Sr3Se2O9 (space group R-3c), neutral O vacancy, O-rich / ML-r²SCAN / defect formation energy: 1.3 eV
BeRh3Y (space group Pm-3m), neutral V(Rh) center, Rh-rich / ML-r²SCAN / defect formation energy: 1.2 eV
BIrRhRuZr2 (space group Cm), neutral V(Zr) center, Zr-rich / ML-r²SCAN / defect formation energy: 4.1 eV
O4TaV (space group P-1), neutral v(O) center, O-rich / ML-r²SCAN / defect formation energy: 5.9 eV
S5Si2 (space group P1), neutral V(S) center, S-rich / ML-r²SCAN / defect formation energy: 1.0 eV
BaTi6O12 (space group I4/m), neutral O vacancy, O-rich / ML-r2SCAN+U / defect formation energy: 5.6 eV
Hg2O7Ta2 pyrochlore, neutral V(O) center, O-rich / ML-r²SCAN / defect formation energy: 1.7 eV
GaMg3Rh2 (space group Fd-3m), neutral V(Mg) center, Mg-rich / ML-r²SCAN / defect formation energy: 2.0 eV
BaF6Na (space group P-1), neutral V(F) center, F-rich / ML-r²SCAN / defect formation energy: 0.7 eV
MgO6V2 (space group P-1), neutral v(O) center, O-rich / ML-r²SCAN / defect formation energy: 3.1 eV
La3O11Te3 (space group Pn-3), neutral V(O) center, O-rich / ML-r²SCAN / defect formation energy: 1.8 eV
CuPdZn (space group I4mm), neutral V(Pd) center, Pd-rich / ML-r²SCAN / defect formation energy: 1.5 eV
Bi4Hf3Nb (space group Pm-3m), neutral V(Hf) center, Hf-rich / ML-r²SCAN / defect formation energy: 0.1 eV
Cu3Pd8 (space group C2/m), neutral V(Pd) center, Pd-rich / ML-r²SCAN / defect formation energy: 1.1 eV
AgO3P (space group R3c), neutral V(O) center, O-rich / ML-r²SCAN / defect formation energy: 3.3 eV
AgLa2PoRe (space group Immm), neutral V(La) center, La-rich / ML-r²SCAN / defect formation energy: 3.0 eV
S3Si (space group Pm-3n), neutral V(S) center, S-rich / ML-r²SCAN / defect formation energy: 0.7 eV
K3LaS12Sb6 (space group P-3), neutral V(Sb) center, Sb-rich / ML-r2SCAN+rVV10 / defect formation energy: 2.1 eV
NbTi3N2 (space group Amm2), neutral N vacancy, N-rich / ML-GGA-PBEsol / defect formation energy: 4.0 eV
Al5BiLa12Mg3S27 (space group P1), neutral V(S) center, S-rich / ML-r²SCAN / defect formation energy: 3.8 eV
Mg2O12Si5 (space group Pmma), neutral V(O) center, O-rich / ML-r²SCAN / defect formation energy: 5.6 eV
ordered Mg0.5Zn0.5In2GeN4 (space group P1), neutral V(N) center, N-rich / ML-r²SCAN / defect formation energy: 1.3 eV
GaP (space group P63mc), neutral Ga vacancy, Ga-rich / ML-r2SCAN+rVV10 / defect formation energy: 4.7 eV
Ca5N4 (space group I4/m), neutral V(N) center, N-rich / ML-r²SCAN / defect formation energy: 0.0 eV